Predictions of a model fitted to DFT for possibly hypothetical materials:

With an ML model of the study of adsorption in HSE06+D4 (starting from r2SCAN's structures), we obtain for CaScTlO₄(110) surface (space group I4mm) a HSE06-D4 E_ad of F of 0.72 eV. Calculations on I-43d Bi4Si3O12(110) on I41/amd TiO2(112) with ML-r2SCAN+rVV10 (remark: this method failed a lab check) yield an interfacial work of separation of 0.82 J/m². Calculations on Ca₈AgAl₂ (space group Immm) with ML-HSE06 yield an estimated energy gap of 0.00 eV. Calculations on Y₆PtSn₂ (space group P6̄2m) with ML-r2SCAN yield an ω_p of 2.32 eV. With ML-r2SCAN, we obtain for Al with Ba in solid solution (500 K) a free energy change per solute atom on segregation from the bulk to grain boundaries of -2.25 eV. Calculations on PaGe₂(100) surface (space group Cmmm) with ML-PBEsol yield a surface energy γ of 1.41 J/m². With ML-r2SCAN+rVV10, we obtain for Pnma palladium monosilicide (011)/I4̄2d copper indium diselenide (101) (remark: this method failed a lab check) an interfacial work of separation of 1.22 J/m². With ML-r2SCAN, we obtain for PtGeS(110) surface (space group Pca2₁) a VBM depth below vacuum of 5.38 eV. Calculations on BaSr₂Al₅Cu₉Si₂ (space group Fmm2) with ML-PBEsol yield a shear modulus μ of 41.6 GPa. With ML-r2SCAN, we obtain for Sc₂Mn₃Ge₂Pd₉(210) surface (space group P2₁/m) a surface energy γ of 1.45 J/m². With ML-r2SCAN+rVV10 with HSE06 band edges, we obtain for P6/mmm SrPd₅ (101̄0) on a F4̄3m gallium nitride (111)A substrate (remark: this method failed a lab check) an n-type barrier height of 1.28 eV. Calculations on amorphous Si63Ta37 oxynitride with 34% N with an ML model of a learned potential yield a density of 4.62 g cm⁻³. Calculations on Ba₉Cd₂HgTeO₃₀ (space group P2₁/c) with ML-r2SCAN yield an effective mass (holes) of 7.6 m0. With ML-r2SCAN, we obtain for a-Si-Hf-Al-O-N (cation ratio Si:Hf:Al = 46:35:19, N/(N+O) = 0.13) (remark: a learned potential made the glass) an ε(0) of 9.5. Calculations on the point defect Si_Al in Ca₃Al₂As₄ (space group C2/c) with ML-HSE06 (remark: further charges may be stable) yield a (+/0) CTL above the VBM of 1.42 eV. Calculations on ScCrTeO₆(101̄2) surface (space group P3̄1c) with ML-r2SCAN+U yield a VBM depth below vacuum of 5.94 eV.